Machine-learning estimates, not calculations

compound  system  method  remark  double donor level (2+/+) above E_v [eV]
β-Ga2O3  Mn_Ga-H_i associate  ML-DFT-HSE06  shallow levels aren't counted  1.24